Machine-learning estimates, not calculations

With ML-estimated r²SCAN+rVV10, we obtain for Cmcm ScSi(111) on Fm-3m TiC(100) a W_sep of 2 J/m^2. With ML-estimated r²SCAN+rVV10, we obtain for a CoAl(110)/Cr3C(010) junction a W_sep of 4.9 J/m^2. Calculations on Pnma Ni2Si(101) on Immm Ti3B4(001) with ML-estimated r²SCAN+rVV10 yield a W_sep of 4.1 J/m^2. Calculations on a Cu(111)/NbP(101) junction with ML-estimated r²SCAN+rVV10 yield a W_sep of 3 J/m^2. Calculations on a bcc W(111)/ScAs(100) junction with ML-estimated r²SCAN+rVV10 yield a W_sep of 2.6 J/m^2. Calculations on an ilmenite-type CaSnO3(0001)/ZnPtF6(01-12) junction with ML-estimated r²SCAN+rVV10 yield a W_sep of 0.7 J/m^2. Calculations on an In(110)/NbTe2(10-1) junction with ML-estimated r²SCAN+rVV10 yield a W_sep of 0.6 J/m^2. With ML-estimated r²SCAN+rVV10, we obtain for a Sb(0001)/RbN3(100) junction (remark: this method failed a lab check: work of separation) a W_sep of 0.2 J/m^2.